formula & space group & functional & atomization energy per atom with SOC [eV/atom] \\
\hline
YAgRbCl5 & #15 & ML-r2SCAN+rVV10 & 3.92 \\